Machine-learning estimates, not calculations

ML-HSE predicts that a complex of a Cl substitutional on C and interstitial Li (Cl_C–Li_i) in 3C-CSi [F-43m] has a pairing energy for Cl_C[3+] + Li_i[+] -> (Cl_C–Li_i)[4+] (positive if bound) of -1.34 eV.

ML-HSE predicts that a complex of a F substitutional on O and a Nb substitutional on La (F_O–Nb_La) in rhombohedral AlLaO3 has a pairing energy for F_O[+] + Nb_La[-] + e⁻ -> (F_O–Nb_La)[-] (positive if bound) of 0.34 eV.